Formula & Method & Remark & ΔV_th [V] \\
\hline
a-SiO₂/a-HfO₂ interface with Tl–Sc oxide interlayer (cation ratio 75:25) & ML-r²SCAN & a learned potential made the glass; this method failed a lab check; the HfO2 is largely crystalline & -1.001 \\